Ir₂Mn₃N₂ (No. 15) | ML-DFT-r2SCAN | predicted band gap Eg 0.00 eV
amorphous Si97Al3 oxynitride with 37% N | ML-r2SCAN+rVV10 (remark: a learned potential made the glass) | density (d) 2.61 g/cc
a-Al₀.₇₁Si₀.₂₉O₀.₈₆N₀.₅₃ | ML-DFT-r2SCAN (remark: a learned potential made the glass) | ε(0) 8.6
Y5Rh4Sn (P4/mmm) | ML-DFT-r2SCAN | free-carrier plasma frequency 3.93 eV